Surrogate-model predictions

ML-r²SCAN+rVV10 gives P21/m MoTe2(001) on Im-3m Na(110) an interface separation energy of 0.76 J/m^2.
ML-r²SCAN+rVV10 gives MoN(10-10) [P63mc] with a ScRh3(110) [Pm-3m] overlayer an interface separation energy of 3.74 J/m^2.
ML-r²SCAN+rVV10 gives CaPtF6(01-12) [R-3] with a TiGe2(010) [Fddd] overlayer (remark: this method failed a lab check: work of separation) an interface separation energy of 1.56 J/m^2.
ML-r²SCAN+rVV10 predicts that NbRu(110) [P4/mmm] with a RuB2(100) [Pmmn] overlayer has an interface separation energy of 4.68 J/m^2.
ML-r²SCAN+rVV10 gives BaTiO3(110) [P4mm] with a LaCrO3(100) [Pnma] overlayer an interface separation energy of 3.14 J/m^2.
ML-r²SCAN+rVV10 predicts that P63/mmc Hf(10-11) on Pm-3m TmTl(100) has an interface separation energy of 2.88 J/m^2.
ML-r²SCAN+rVV10 predicts that Fm-3m BaO(100) on Cm InGa3N4(010) [wurtzite (11-20)] has an interface separation energy of 1.7 J/m^2.
ML-r²SCAN+rVV10 predicts that ZnAl2Se4(100) [I-4] with a ZrSi2(010) [Cmcm] overlayer (remark: this method failed a lab check: work of separation) has an interface separation energy of 1.13 J/m^2.
ML-r²SCAN+rVV10 gives Cu3Au(110) [Pm-3m] with a Pd(111) [Fm-3m] overlayer an interface separation energy of 3.33 J/m^2.
ML-r²SCAN+rVV10 gives Pnma SrZrO3(001) on Fd-3m CoCr2O4(110) an interface separation energy of 2.94 J/m^2.
ML-r²SCAN+rVV10 predicts that P42/mnm V8N(100) on P63/mmc Hf2S(0001) has an interface separation energy of 4.44 J/m^2.
ML-r²SCAN+rVV10 gives AlInAs2(100) [P-4m2] [zincblende (110)] with a BaHCl(001) [P4/nmm] overlayer an interface separation energy of 0.24 J/m^2.
ML-r²SCAN+rVV10 gives Sb(0001) [R-3m] with a WC(10-11) [P-6m2] overlayer an interface separation energy of 1.83 J/m^2.
ML-r²SCAN+rVV10 gives NaCl(110) [Fm-3m] with a CdCl2(0001) [R-3m] overlayer an interface separation energy of 0.17 J/m^2.
ML-r²SCAN+rVV10 predicts that Li(110) on Ti-ended PbTiO3(100) (tetragonal perovskite structure) (remark: this method failed a lab check: a work of adhesion's change between two substrates) has a work of interfacial separation per unit area of 1.98 J/m^2.
ML-r²SCAN+rVV10 predicts that Cmmm BiTi8O7(010) on R-3m LiPb(01-12) has an interface separation energy of 0.88 J/m^2.
ML-r²SCAN+rVV10 gives Co3O4(110) [Fd-3m] with a Sn(100) [I41/amd] overlayer (remark: this method failed a lab check: work of separation) an interface separation energy of 1.78 J/m^2.
ML-r²SCAN+rVV10 predicts that Ta5Si3(110) [I4/mcm] with a W(110) [Pm-3n] overlayer has an interface separation energy of 6.06 J/m^2.
ML-r²SCAN+rVV10 gives Fm-3m CoSi2(111) on P4/mbm Nb3B2(110) an interface separation energy of 4.05 J/m^2.
ML-r²SCAN+rVV10 gives Pm-3m TlCl(100) on Fm-3m KH(100) an interface separation energy of 0.3 J/m^2.
ML-r²SCAN+rVV10 predicts that YAg(111) [Pm-3m] with a LaB6(111) [Pm-3m] overlayer has an interface separation energy of 1.59 J/m^2.
ML-r²SCAN+rVV10 predicts that CsPbF3(100) [Pm-3m] with a Mo2N(001) [I41/amd] overlayer (remark: this method failed a lab check: work of separation) has an interface separation energy of 1.01 J/m^2.
ML-r²SCAN+rVV10 gives P63mc CuI(11-20) on Ama2 Sr2SnS4(100) an interface separation energy of 0.31 J/m^2.
ML-r²SCAN+rVV10 predicts that NbIr3(100) [Pm-3m] with a MgPd(110) [Pm-3m] overlayer has an interface separation energy of 3.61 J/m^2.
ML-r²SCAN+rVV10 gives Pm-3n Mo3Si(100) on Pnma Sr2Si(100) (remark: this method failed a lab check: work of separation) an interface separation energy of 1.94 J/m^2.
ML-r²SCAN+rVV10 predicts that Pm-3m YB6(111) on Fm-3m CoSi2(111) has an interface separation energy of 2.28 J/m^2.
ML-r²SCAN+rVV10 gives Ir(110) [Fm-3m] with a PdTe2(0001) [P-3m1] overlayer an interface separation energy of 2.69 J/m^2.
ML-r²SCAN+rVV10 gives InGaP2(001) [P-4m2] [zincblende (100)] with a DyCl3(001) [Cmcm] overlayer an interface separation energy of 0.26 J/m^2.
ML-r²SCAN+rVV10 predicts that Co2Si(101) [Pnma] with a Ta3B2(100) [P4/mbm] overlayer has an interface separation energy of 5.14 J/m^2.
ML-r²SCAN+rVV10 gives C2/m NbSb2(10-1) on Fm-3m Ir(110) an interface separation energy of 3.4 J/m^2.
ML-r²SCAN+rVV10 predicts that Zr5Al3C(0001) [P63/mcm] with a Rh(111) [Fm-3m] overlayer has an interface separation energy of 5.08 J/m^2.
ML-r²SCAN+rVV10 predicts that LuTaO4(010) [P2/c] with a BN(0001) [P63/mmc] overlayer has an interface separation energy of 0.36 J/m^2.